Task: estimate the ML-r2SCAN+rVV10 with HSE06 band edges result for the rock-salt KI(100)/tetragonal MgH2(101) heterojunction.
Answer: valence-band edge of KI above that of MgH2 0.1 eV

Q: What does ML-r2SCAN+rVV10 with HSE06 band edges give for Fm-3m Li2O(111) on Pnma AlO2H(100)?
A: The valence-band edge of Li2O above that of AlO2H is 2.1 eV.

Task: estimate the ML-r2SCAN+rVV10 with HSE06 band edges result for the cubic La2Hf2O7(110)/hexagonal WS2(0001) heterojunction.
Answer: valence-band edge of La2Hf2O7 above that of WS2 -1.1 eV

Task: estimate the ML-r2SCAN+rVV10 with HSE06 band edges result for the rhombohedral BaSiF6(10-10)/cubic GaAs(111)A heterojunction, coincidence cell 3.
Answer: valence-band edge of BaSiF6 above that of GaAs -6.4 eV

Q: What does ML-r2SCAN+rVV10 with HSE06 band edges give for the cubic LaN(100)/rhombohedral RbPrSe2(0001) heterojunction, coincidence cell 3 (remark: 4f levels left out)?
A: The valence-band edge of LaN above that of RbPrSe2 is -0.4 eV.

Task: estimate the ML-r2SCAN+rVV10 with HSE06 band edges result for the orthorhombic Si2N2O(100)/sodalite-type Ca4Al6O13(100) heterojunction, coincidence cell 2.
Answer: valence-band edge of Si2N2O above that of Ca4Al6O13 -0.9 eV

Task: estimate the ML-r2SCAN+rVV10 with HSE06 band edges result for the tetragonal InGaAs2(100) [zincblende (110)]/cubic SnTe(100) heterojunction.
Answer: valence-band edge of InGaAs2 above that of SnTe -0.6 eV

Q: What does ML-r2SCAN+rVV10 with HSE06 band edges give for the cubic K2SnCl6(110)/cubic BaO(100) heterojunction?
A: The valence-band edge of K2SnCl6 above that of BaO is -3.0 eV.